Machine-learning estimates, not calculations

When Li at a site normally held by Hf as a nearest neighbour of an extra Mn atom between lattice sites in monoclinic HfO2 is calculated with ML-predicted HSE06, the binding energy of the complex formed via Li_Hf(-1) + Mn_i(+3) → Li_Hf–Mn_i(+2) is 3.84 eV.